Estimated by a model fitted to DFT

Crystal & Functional & Remark & Separation work [J/m²] \\
\hline
Ru$_{7}$B$_{3}$ (0001) (P6$_{3}$mc)/HfO$_{2}$ (111) (Fm$\bar{3}$m) stack & ML-r2SCAN+rVV10 & this method failed a lab check: work of separation & 1.9 \\